Machine-learning estimates, not calculations

When Cs2PtC2(10-10) on ZnGa2O4(111) is calculated with ML-predicted r²SCAN+rVV10, the work of separation is 1.67 J/m².